Estimates from a network trained on simulations for real and hypothetical materials (not simulated directly)

Task: estimate the ML-r2SCAN result for SiGe (110) contacted by ScGa2.
Answer: interface energy 0.59 J/m²

Task: estimate the ML-r2SCAN result for InAlAs2 (110) contacted by ZrNi.
Answer: interface energy 0.04 J/m²